Estimates for ideal, clean interfaces

Compound; Functional; Remark; Result
CoAl(110) on Ni2Si(100) (Co2Si structure); ML-r2SCAN+rVV10; this method has passed no lab check, and failed one on pairs that react; work of interfacial separation per unit area 3.8 J m⁻²
film of tetragonal NbPd3(112) on rhombohedral Bi(01-12); ML-r2SCAN+rVV10; -; interface separation energy 2.2 J m⁻²
film of tetragonal K2HgO2(110) on cubic Cs2TeCl6(110); ML-r2SCAN+rVV10; -; interface separation energy 0.2 J m⁻²
Cd(0001) on HfO2(210) (polar orthorhombic hafnia structure); ML-r2SCAN+rVV10; this method failed a lab check: a work of adhesion's change between two substrates; work of interfacial separation per unit area 0.7 J m⁻²
film of tetragonal Ir3Si(001) on C49 ZrSi2(001); ML-r2SCAN+rVV10; -; interface separation energy 4.8 J m⁻²
film of trigonal NiTe2(0001) on orthorhombic SrGa2Te4(110); ML-r2SCAN+rVV10; this method failed a lab check: work of separation; interface separation energy 0.4 J m⁻²
film of cubic ScAl3(110) on orthorhombic CuTe(001); ML-r2SCAN+rVV10; -; interface separation energy 1.1 J m⁻²
film of cubic Cu3Au(100) on hexagonal Zr5Al3C(10-10); ML-r2SCAN+rVV10; -; interface separation energy 3.6 J m⁻²
film of cubic Laves phase LuIr2(100) on cubic MgPd(111); ML-r2SCAN+rVV10; -; interface separation energy 3.2 J m⁻²
film of scheelite-type CaWO4(101) on rhombohedral Ba3Nb2O8(01-12); ML-r2SCAN+rVV10; -; interface separation energy 1.1 J m⁻²
Pbam Y4C5(110) on P63/mmc SrAgP(10-12); ML-r2SCAN+rVV10; this method failed a lab check: work of separation; interface separation energy 1.3 J m⁻²
film of tetragonal Ta3B2(110) on face-centered cubic Ag(111); ML-r2SCAN+rVV10; -; interface separation energy 2.9 J m⁻²
film of bct In(110) on CrB-type NiB(111); ML-r2SCAN+rVV10; -; interface separation energy 1.6 J m⁻²
film of cubic HfRu(111) on hexagonal WN(0001); ML-r2SCAN+rVV10; -; interface separation energy 5.9 J m⁻²
film of cubic ScSe(100) on orthorhombic ZnSb(100); ML-r2SCAN+rVV10; this method failed a lab check: work of separation; interface separation energy 0.8 J m⁻²
film of fcc Cu(100) on tetragonal Zr2Ni(211); ML-r2SCAN+rVV10; -; interface separation energy 3.6 J m⁻²
film of hexagonal CaAgP(0001) on cubic Rb2TeCl6(111); ML-r2SCAN+rVV10; -; interface separation energy 0.8 J m⁻²
film of rhombohedral AgScO2(01-12) on trigonal MgI2(01-11); ML-r2SCAN+rVV10; -; interface separation energy 0.5 J m⁻²
Pm-3m MgPd(100) on Fm-3m MgS(100); ML-r2SCAN+rVV10; this method failed a lab check: work of separation; interface separation energy 1.3 J m⁻²
Pm-3m ScRh3(111) on Amm2 BaTiO3(100); ML-r2SCAN+rVV10; this method failed a lab check: work of separation; interface separation energy 2 J m⁻²
Re(0001) deposited on Si-terminated A15-structured Mo3Si(110); ML-r2SCAN+rVV10; this method has passed no lab check, and failed one on pairs that react; work of interfacial separation per unit area 4.8 J m⁻²
film of orthorhombic ScAlN2(100) [wurtzite (11-20)] on orthorhombic SrZnO2(001); ML-r2SCAN+rVV10; -; interface separation energy 2.2 J m⁻²
Cmcm ZrSi2(001) on P21/m In6S7(001); ML-r2SCAN+rVV10; this method failed a lab check: work of separation; interface separation energy 1.2 J m⁻²
film of hexagonal YSi2(10-11) on body-centered cubic Mo(110); ML-r2SCAN+rVV10; -; interface separation energy 3.7 J m⁻²
film of hexagonal Mo2GaC(0001) on orthorhombic BaPd(010); ML-r2SCAN+rVV10; -; interface separation energy 2 J m⁻²
film of monoclinic TiS3(10-1) on cubic Tl2PtCl6(110); ML-r2SCAN+rVV10; -; interface separation energy 0.3 J m⁻²
P63mc InN(0001)A on Fm-3m K2PdCl6(111); ML-r2SCAN+rVV10; -; interface separation energy 1.2 J m⁻²
film of tetragonal Sr4P2O(001) on scheelite-type SrZnF4(001); ML-r2SCAN+rVV10; -; interface separation energy 0.9 J m⁻²
film of cubic RbCl(110) on rhombohedral NaLuS2(10-14); ML-r2SCAN+rVV10; -; interface separation energy 0.4 J m⁻²
film of orthorhombic Ni3B(010) on hexagonal TiB2(10-11); ML-r2SCAN+rVV10; -; interface separation energy 5.2 J m⁻²
film of hexagonal Hf(10-10) on cubic SnTe(110); ML-r2SCAN+rVV10; this method failed a lab check: work of separation; interface separation energy 2.2 J m⁻²
film of β-Co(111) on trigonal SrZn2As2(0001); ML-r2SCAN+rVV10; this method failed a lab check: work of separation; interface separation energy 2 J m⁻²